Neural-network predictions for materials that may not exist

Within ML-DFT-HSE06, Rb2VSe2S (C2/m) is found to have an estimated Eg of 2.12 eV. AcPdRu2Ge2 (P4mm) was studied in ML-DFT-HSE06, where its estimated Eg equals 0.00 eV. BaSrZn2SnSi (P3m1) was studied in ML-DFT-HSE06, where its estimated Eg equals 0.00 eV. AgInBr4 (P2/m) was studied in ML-DFT-HSE06, where its estimated Eg equals 2.11 eV. PtGe4O10 (Pnnm) was studied in ML-DFT-HSE06, where its estimated Eg equals 3.21 eV. Within ML-DD-RSH-CAM with spin-orbit coupling, Ga4Al2Te3S3 (Cm) is found to have an estimated Eg of 1.91 eV. Within ML-DFT-HSE06, Cs3Sc3Mn4As2Se13 (Amm2) is found to have an estimated Eg of 1.61 eV. TlCu3In6GeSe13 (R3) was studied in ML-DFT-HSE06, where its estimated Eg equals 1.39 eV. Within ML-DFT-HSE06, Sr3MgGe2O8 (C2/c) is found to have an estimated Eg of 5.63 eV. Mo2I3Cl9 (Cmm2) was studied in ML-DFT-HSE06, where its estimated Eg equals 1.16 eV. Within ML-DFT-HSE06, K2NdNpO6 (Fm-3m) (remark: 4f levels left out) is found to have an estimated Eg of 3.07 eV. Within ML-DFT-HSE06, Tl5Se3S2O20F5 (Fdd2) is found to have an estimated Eg of 4.42 eV. Within ML-DFT-HSE06, Fe3Am(AlO3)4 (C2) is found to have an estimated Eg of 2.59 eV. LiAlTl3CrGa4Se11 (P2_1/c) was studied in ML-DFT-HSE06, where its estimated Eg equals 1.77 eV. Within ML-DFT-HSE06, CaHf2N3 (Fddd) is found to have an estimated Eg of 0.00 eV. NaAgFe2S4 (Pc) was studied in ML-DFT-HSE06, where its estimated Eg equals 2.11 eV. Within ML-DFT-HSE06, MnCrVO6 (P2/c) is found to have an estimated Eg of 1.87 eV. Within ML-DFT-HSE06, BaAu6Ge2 (P4/mmm) is found to have an estimated Eg of 0.00 eV. CaLaAlGeO6 (R3) was studied in an ML model of an optimally tuned hybrid with spin-orbit coupling, where its estimated Eg equals 6.63 eV. Ce4IrO9 (Fmmm) was studied in ML-DFT-HSE06, where its estimated Eg equals 1.08 eV. LiBF4·H2Se (Pnna) was studied in ML-DFT-HSE06, where its estimated Eg equals 4.42 eV. Within ML-DFT-HSE06, In3CrO6 (R-3) is found to have an estimated Eg of 2.85 eV. Within ML-DFT-HSE06, K2GeP2S6 (P-3) is found to have an estimated Eg of 2.21 eV. Within ML-G0W0 with spin-orbit coupling, BaSr2VPO8 (P2_1/c) is found to have an estimated Eg of 6.75 eV. Within ML-GW (G₀W₀@r2SCAN), Li2CrP2O7 (P2_1) is found to have an estimated Eg of 4.97 eV. C5H5BrClN (Pca2_1) was studied in ML-DFT-HSE06, where its estimated Eg equals 3.98 eV. Ba2NbO3N (Cmcm) was studied in ML-GW (G₀W₀@r2SCAN), where its estimated Eg equals 1.85 eV. Within ML-DFT-HSE06, Y8Sc7SbS16O8 (P63) is found to have an estimated Eg of 2.33 eV. Nd3Cr3Ga3Te2S10 (P-1) was studied in ML-DFT-HSE06 (remark: 4f levels left out), where its estimated Eg equals 1.48 eV. Rb2CrAs (Amm2) was studied in ML-DFT-HSE06, where its estimated Eg equals 0.18 eV. Within ML-DFT-HSE06, RbAu(ClO3)4 (P1) is found to have an estimated Eg of 3.43 eV. AlGa2Sn6Te15As3 (P-1) was studied in ML-DFT-HSE06, where its estimated Eg equals 0.82 eV.